Machine-learning estimates, not calculations

surrogate DFT-HSE06 gives Ge on Al's site next to interstitial F in alpha-Al2O3 [R-3c] an E_bind ((Ge_Al-F_i)′′ from Ge_Al′ + F_i′, positive if bound) of 0.08 eV.
ML-DFT-HSE06 predicts that Sb on Zn's site next to a vacancy of Zn in zinc-blende ZnS [F-43m] has an E_bind (EF at the VBM, positive if bound) of 0.26 eV.